Rough figures, taken from calculations and perturbed at random

wurtzite ZnO (P63mc), Ag on Zn's site next to N on O's site
functional: approximate HSE06
remark: the host may rearrange around N_O(+3)
binding energy of the complex (E_F at the VBM, isolated defects minus complex): 0.95 eV

wurtzite gallium mononitride (P6₃mc, hexagonal), Mn_Ga–Si_Ga center
functional: approximate HSE06
binding energy of the complex (neutral pair from neutral constituents, isolated defects minus complex): 2.52 eV

θ-aluminum(III) oxide (C2/m, monoclinic), N_O–V_O center
functional: approximate HSE06
remark: a lower state of N_O–v_O(+2) may be missing
binding energy of the complex (N_O[0] + V_O[2+] → (N_O-V_O)[2+], isolated defects minus complex): 0.26 eV

rutile tin(IV) oxide, N_O–Hᵢ center
functional: approximate HSE06
binding energy of the complex (N_O[0] + Hᵢ[+] → (N_O-Hᵢ)[+], isolated defects minus complex): 0.2 eV